# Properties predicted by machine learning for known or invented materials (not first-principles results)

compound; space group; case; theory; remark; predicted gap at face [eV]
alphaII-VO(PO4); -; (0 0 1) surface; ML-r2SCAN+rVV10; -; 1.92
Ba3As4(0 1 0); Fdd2; -; ML-r2SCAN+rVV10; -; 0.52
SrVO2(AsO4); P21/c; (001) surface; ML-r²SCAN; -; 2.82
BeWO4; I41/a; (101) surface; ML-r2SCAN+U; -; 3.19
SiReO3(0001); R-3; -; ML-r²SCAN; -; 0.88
Li2BaGeS4(1 0 1); I-42m; -; ML-r²SCAN; -; 2.66
BeS2O7(1 0 0); P2_1/c; -; ML-r²SCAN; -; 6.38
Ca2GeSe4(1 0 0); Pnma; -; ML-r2SCAN+rVV10; -; 1.64
Na2Li(NH2)3; P42/m; (102) surface; ML-r²SCAN; -; 2.56
Ba3Sn2O7(1 1 1); Cmcm; -; ML-r²SCAN; -; 2.41
BaHo2PdO5(2 0 1); P4/mbm; -; ML-r²SCAN; 4f levels left out; 1.28
TlNaS(4 1 0); Pnma; -; ML-r²SCAN; -; 1.54
Ge4Te3Se(0 1 0); P2/c; -; ML-r2SCAN+rVV10; -; 0.31
BiO(SeO4); P-1; (1 -1 2) surface; ML-r²SCAN; -; 0.91
Y3InO6(1 1 0); Cmc2_1; -; ML-r²SCAN; -; 3.09
ScAsSe2S2(0 1 0); P-1; -; ML-r2SCAN+rVV10; -; 1.05
TeSiSe3(0 0 1); C2/m; -; ML-r2SCAN+rVV10; -; 0.66
Dy3WO6(BO3); P6_3; (11-20) surface; ML-r²SCAN; 4f levels left out; 3.53
In2SiSeS2(1 1 0); C2/m; -; ML-r2SCAN+rVV10; -; 1.23
GaYO3(1 0 0); C2/m; -; ML-r²SCAN; -; 3.92
Li3Ta2AgSe6(10-12); P6_3/mmc; -; ML-r²SCAN; -; 0.23
Ba(SON)2(1 0 0); C2/c; -; ML-r²SCAN; -; 3.70
Rb2ScNpTe4(1 0 0); P2/m; -; ML-r²SCAN; -; 0.76
RbCrP2O7(1 1 0); P2_1/c; -; ML-r2SCAN+U; -; 2.44
HfO2; P42/mnm; (100) surface; ML-r²SCAN; -; 4.45
rutile CoF2(1 0 1); -; -; ML-r2SCAN+U; -; 3.64
GaBN2(1 1 0); Pmc2_1; -; ML-r²SCAN; -; 3.05
AuGaF6(1 0 -1); P-1; -; ML-r²SCAN; -; 1.60
BaSiB2Se6; P1; (012) surface; ML-r2SCAN+rVV10; -; 1.92
YIn(ScO3)2(10-14); R-3; -; ML-r²SCAN; -; 3.47
Pb2Ti4O9F2(1 0 -1); C2/m; -; ML-r²SCAN; -; 2.73
CoRh2S2O4F12; P-1; (001) surface; ML-r2SCAN+U+rVV10; -; 1.62